Machine-learning estimates, not calculations

β-N4Si3, substitutional Be on the Si site neighboring substitutional Hf on the Si site (Be(Si)–Hf(Si)); ML-predicted hybrid DFT (HSE06) (remark: shallow levels aren't counted); acceptor ionization energy (-1/0): 0.86 eV
bixbyite In2O3 in Ia-3, substitutional Se on the O site neighboring interstitial O (Se(O)–O(i)); ML-estimated hybrid DFT (HSE06); binding energy (positive = bound) for (Se(O)–O(i))[+2] from Se(O)[+2] + O(i)[0]: 1.59 eV
Ge in Fd-3m, Au migration by the vacancy mechanism, diamond-cubic, on Ge's site, paired with a vacancy of Ge, charge -1; ML-estimated DFT (r2SCAN); migration barrier: 1.08 eV
zinc blende SeZn, diffusion of interstitial Cu, 2+ charge state; ML-estimated DFT (r2SCAN); migration barrier: 0.34 eV
CdTe in F-43m, S migration by the vacancy mechanism, zinc-blende, on Te's site, paired with a vacancy of Te, charge +2; ML-DFT (r2SCAN); migration barrier: 1.15 eV
beta-CSi, substitutional In on the Si site neighboring substitutional N on the C site (In(Si)–N(C)); ML-estimated hybrid DFT (HSE06); binding energy (positive = bound) for E_F = E_v + E_g/2: 1.14 eV
zinc-blende GaP in F-43m, I on P's site next to La on Ga's site; estimated hybrid DFT (HSE06); binding energy (positive = bound) for neutral pair from neutral constituents: 0.2 eV
ordered zinc blende GeSi, diffusion of interstitial Sn, 1+ charge state; ML-estimated DFT (r2SCAN); migration barrier: 1.42 eV
sphalerite (SZn), substitutional Zr on the Zn site neighboring a S-site vacancy (Zr(Zn)–V(S)); estimated hybrid DFT (HSE06) (remark: shallow levels aren't counted); (0/+1) level relative to the valence band maximum: 1.95 eV
α-SnO in P4/nmm, Fe on Sn's site next to a vacancy of Sn; ML-hybrid DFT (HSE06); binding energy (positive = bound) for neutral pair from neutral constituents: 1.12 eV
baddeleyite (O2Zr), substitutional Fe on the Zr site neighboring an O-site vacancy (Fe(Zr)–V(O)); surrogate hybrid DFT (HSE06); binding energy (positive = bound) for (Fe(Zr)–V(O))[-2] from Fe(Zr)[-2] + V(O)[0]: 0.55 eV
α-quartz O2Si in P3_221, substitutional B on the Si site neighboring substitutional Hf on the Si site (B(Si)–Hf(Si)); ML-predicted hybrid DFT (HSE06) (remark: shallow levels aren't counted); acceptor ionization energy (-1/0): 2.1 eV
α-quartz GeO2, substitutional C on the O site neighboring the Cu interstitial (C(O)–Cu(i)); ML-predicted hybrid DFT (HSE06) (remark: shallow levels aren't counted); (+1/+2) level relative to the valence band maximum: 1.54 eV
HfO4Zr in Pc, substitutional Ge on the Hf site neighboring the H interstitial (Ge(Hf)–H(i)), alloy with ordered site occupancy; surrogate hybrid DFT (HSE06); binding energy (positive = bound) for (Ge(Hf)–H(i))[-1] from Ge(Hf)[0] + H(i)[-1]: 1.03 eV
monoclinic HfO2, substitutional Se on the O site neighboring substitutional Zr on the Hf site (Se(O)–Zr(Hf)); ML-predicted hybrid DFT (HSE06) (remark: shallow levels aren't counted); (+2/+4) level relative to the valence band maximum: 1.15 eV
wurtzite GaN in P6_3mc, substitutional I on the N site neighboring substitutional Li on the Ga site (I(N)–Li(Ga)); ML-estimated hybrid DFT (HSE06) (remark: shallow levels aren't counted); (0/+1) level relative to the valence band maximum: 0.64 eV
zinc blende AsGa, diffusion of interstitial Fe, 2+ charge state; ML-predicted hybrid DFT (HSE06); migration barrier: 0.62 eV
rock salt MgO, diffusion of interstitial Se, 2+ charge state; ML-estimated DFT (r2SCAN); migration barrier: 0.97 eV
corundum Al2O3, diffusion of interstitial Ni, 3+ charge state; ML-predicted DFT (r2SCAN); migration barrier: 3.44 eV
bixbyite O3Y2, diffusion of interstitial F, 1+ charge state; ML-DFT (r2SCAN); migration barrier: 1.98 eV
Cu2O in Pn-3m, substitutional Fe on the Cu site neighboring substitutional Ga on the O site (Fe(Cu)–Ga(O)); estimated hybrid DFT (HSE06); binding energy (positive = bound) for (Fe(Cu)–Ga(O))[+2] from Fe(Cu)[+1] + Ga(O)[+1]: 0.69 eV
CuAu-I ordered As2GaIn in P-4m2, substitutional Y on the Ga site neighboring the C interstitial (Y(Ga)–C(i)), alloy with ordered site occupancy; surrogate hybrid DFT (HSE06) (remark: shallow levels aren't counted); (0/+2) level's depth below the conduction band minimum: 0.37 eV
zinc blende TeZn, diffusion of the Ti(Zn)-V(Zn) complex, 1- charge state; ML-estimated DFT (r2SCAN); migration barrier: 1.42 eV
fluorite CaF2, substitutional Mo on the Ca site neighboring substitutional Sn on the Ca site (Mo(Ca)–Sn(Ca)); ML-hybrid DFT (HSE06); binding energy (positive = bound) for neutral pair from neutral constituents: 0.74 eV
wurtzite AlN, diffusion of the Hf(Al)-V(Al) complex, 2- charge state; estimated DFT (r2SCAN); migration barrier: 2.74 eV
2H-Se2W, substitutional Mn on the W site neighboring substitutional Sc on the W site (Mn(W)–Sc(W)); surrogate hybrid DFT (HSE06); binding energy (positive = bound) for (Mn(W)–Sc(W))[-2] from Mn(W)[0] + Sc(W)[-2]: 0.13 eV
2H-S2W, substitutional Mo on the W site neighboring substitutional Sn on the W site (Mo(W)–Sn(W)); ML-predicted hybrid DFT (HSE06); binding energy (positive = bound) for (Mo(W)–Sn(W))[0] from Mo(W)[0] + Sn(W)[0]: -0.2 eV
2H-MoS2 in P6_3/mmc, substitutional Ga on the Mo site neighboring substitutional N on the S site (Ga(Mo)–N(S)); ML-hybrid DFT (HSE06) (remark: shallow levels aren't counted); acceptor ionization energy (-1/0): 0.27 eV
zircon (O4SiZr), substitutional Re on the Zr site neighboring substitutional S on the O site (Re(Zr)–S(O)); estimated hybrid DFT (HSE06); binding energy (positive = bound) for (Re(Zr)–S(O))[-1] from Re(Zr)[-1] + S(O)[0]: 0.84 eV
zinc blende InP, substitutional Mg on the In site neighboring the Cl interstitial (Mg(In)–Cl(i)); estimated hybrid DFT (HSE06); binding energy (positive = bound) for neutral pair from neutral constituents: 1.74 eV
bixbyite O3Sc2, diffusion of interstitial Pt, 1+ charge state; ML-predicted DFT (r2SCAN); migration barrier: 1.38 eV
h-BN, Zn on B's site next to interstitial Fe; estimated hybrid DFT (HSE06); binding energy (positive = bound) for (Zn(B)–Fe(i))[-1] from Zn(B)[-1] + Fe(i)[0]: 0.79 eV